Estimated by a model fitted to DFT

formula & theory & work of separation [J/m²] \\
\hline
Cr$_{2}$AlC (0001) (P6$_{3}$/mmc) deposited on Nb (111) (Im$\bar{3}$m) & ML-r2SCAN+rVV10 & 4.31 \\